Surrogate-model predictions

Q: What does surrogate HSE06 give for the Mo_Sr-Na_Sr complex in tetragonal SrTiO3?
A: The binding energy associated with Mo_Sr(0) + Na_Sr(-1) → Mo_Sr–Na_Sr(-1) is -0.1 eV.

Task: estimate the surrogate HSE06 result for N on B's site next to interstitial Cl in bulk hexagonal BN.
Answer: binding energy associated with N_B(0) + Cl_i(0) → N_B–Cl_i(0) 3 eV

Q: What does ML-r2SCAN give for Zn_i in the 0 charge state in Al2O3 (R-3c) (corundum)?
A: The rate-limiting migration barrier is 1.52 eV.

Task: estimate the ML-predicted HSE06 result for the nearest-neighbour configuration of the V_N defect and the In_Ga substitutional defect in wurtzite GaN.
Answer: charge-conserving binding energy for In_Ga(0) + v_N(+2) → In_Ga–v_N(+2) 0.39 eV